Machine-learning estimates for real and hypothetical materials (not simulated directly):

formula  symmetry  system  theory  remark  result
orthorhombic Sr2HfS4  Pbam  -  ML-HSEsol  -  electronic permittivity 5.31
cubic CeZr2Cu4Tc2(311) slab  Fd-3m  -  ML-r2SCAN  -  work function 3.49 eV
Pd4InAl  Immm  -  ML-r2SCAN+rVV10  -  bulk modulus 160 GPa
tetragonal Ag2ZnGeS4  I-4  aluminum-on-germanium substitution (AlGe), growth conditions most conducive to defect formation  ML-r2SCAN with HSE06 band edges  further charges may be stable  formation energy with Fermi level in mid gap 0.18 eV
tetragonal Ta2Ir  I4/mmm  -  ML-r2SCAN  -  shear modulus 90 GPa
4H-SiC–Sr0.6Si0.4O1.4 interface  -  -  ML-r2SCAN with hybrid band edges  a learned potential made the glass; this method failed a lab check  electron barrier 0.97 eV
triclinic Co7PtGe8(010) slab  P-1  -  ML-r2SCAN  -  work function 4.69 eV
H in Pt at 600 K  -  -  ML-r2SCAN  -  free energy of segregation to grain boundaries -0.14 eV
orthorhombic Ba5Ti4  Cmce  -  ML-G0W0 with spin-orbit coupling  -  predicted band gap 0.56 eV
β-(InxGa1−x)2O3 (x = 0.125)/β-Al1.25In0.5Ga0.25O3, pseudomorphic on β-Al0.75Ga1.25O3(010)  -  -  an ML model of a dielectric-dependent hybrid+SOC  this method failed a lab check  electron barrier from the first layer into the second 0.63 eV
non-crystalline Ta71Al21Ni8 (at.%)  -  -  ML-r2SCAN  a learned potential made the glass  formation energy -0.01 eV/atom
rhombohedral Rb2Sr2Cd4O7  R-3m  -  ML-GW (G0W0@r2SCAN)  -  predicted band gap 2.73 eV
InP/ZnxCd1−xSe (x = 0.3125), pseudomorphic on GaSb(001)  -  -  ML-HSE06+SOC  this method failed a lab check  hole barrier from the first layer into the second 0.43 eV
hexagonal TlTeBr  P-62m  -  ML-r2SCAN+rVV10  -  formation energy -0.52 eV/atom
Ge24Te59S17 glass (at.%)  -  -  ML-r2SCAN+D3  a learned potential made the glass  formation energy -0.01 eV/atom
tetragonal LaZnSb2(112) slab  P4/nmm  -  ML-r2SCAN+rVV10  -  work function 3.92 eV
hexagonal Ba3SrNb2O9  P63/m  neutral vacancy on the oxygen sublattice (VO), oxygen-rich environment  ML-r2SCAN+U  -  formation energy 5.94 eV
Pt(Bi) alloy at 850 K  -  -  ML-r2SCAN  -  free energy of segregation to grain boundaries -0.66 eV
K6Br2Cl3F  C2/m  -  ML-r2SCAN+rVV10  -  mean electron effective mass 0.45 m_e
monolayer ZrS2 on Cu(100)  -  -  ML-r2SCAN+rVV10 with HSE06 band edges  this method failed a lab check  electron barrier 0.37 eV
rhombohedral Sr2BC3O5Sb3  R3  -  ML-HSE06  -  predicted band gap 2.39 eV
cubic C(110)/SiB3(100) stack, lattice match 3  -  -  ML-r2SCAN+rVV10 with HSE06 band edges  -  valence offset (film less substrate) -0.12 eV
stack of two CuSiSe3 monolayers  -  -  ML-r2SCAN+rVV10  this method failed a lab check  work of separation 0.287 J/m²
(SiO2)0.62(GeO2)0.293(Al2O3)0.087 glass  -  -  ML-r2SCAN+rVV10  a learned potential made the glass  density 2.70 g/cm³
orthorhombic CaRhSn  Pnma  -  ML-r2SCAN, quasi-harmonic to first order  -  mean linear thermal expansion at 300 K by r2SCAN 12.7 10⁻⁶/K
rhombohedral CaMnF6  R-3  -  ML-r2SCAN+U  -  shear modulus 15.4 GPa
film of BaNi on SiO2  -  -  ML-r2SCAN  a learned potential made the glass  unrelaxed work of separation 2.09 J/m²
Fe(110) contact to single-layer PtSe2  -  -  ML-r2SCAN+rVV10 with HSE06 band edges  this method failed a lab check  electron barrier 1.15 eV
stack of two PbAs monolayers  -  -  ML-r2SCAN+rVV10  this method failed a lab check  work of separation 0.387 J/m²
trigonal YIn2Rh3  P-3m1  -  ML-r2SCAN  -  bulk modulus 150 GPa
trigonal Sm14ZnCdRe21Si35  P3m1  -  ML-r2SCAN  -  formation energy -0.61 eV/atom
ErTaS2O2  P-1  -  ML-r2SCAN  -  bulk modulus 126 GPa